crystal, symmetry, functional, result
Ra₃LaRhO₆, "R3̄c, #167", ML-r²SCAN, electronic contribution to the dielectric constant 4.86
KMn₆Nb₂Sb₂O₂₂, "C2/m, #12", ML-r²SCAN, high-frequency dielectric constant ε_∞ (r2SCAN) 4.97
Ba3Sc2O6, I4/mmm, ML-r²SCAN, electronic contribution to the dielectric constant 4.09
MnSn7S12O4, P21, ML-HSE, electronic contribution to the dielectric constant 6.12
InGeBr₂F, "R3m, #160", ML-r²SCAN, high-frequency dielectric constant ε_∞ (r2SCAN) 4.83
La3Mg6Ta6Nb3N22, P-1, ML-r²SCAN, electronic contribution to the dielectric constant 9.1
Ba₃(VO₄)₂, "P3̄, #147", ML-r²SCAN, electronic contribution to the dielectric constant 3.50
RbSbBrF3, P-1, ML-r²SCAN, electronic contribution to the dielectric constant 2.78
Mn₂NbSbO₆, "P2₁/c, #14", ML-r²SCAN+U and HSE06, electronic contribution to the dielectric constant 5.30
Mn₄SiH₈, "C222, #21", ML-r²SCAN, high-frequency dielectric constant ε_∞ (r2SCAN) 7.90
Ca₄MgCdNiS₇, "R3m, #160", ML-HSE, electronic contribution to the dielectric constant 5.31
InSe2, P1, ML-HSE, electronic contribution to the dielectric constant 8.1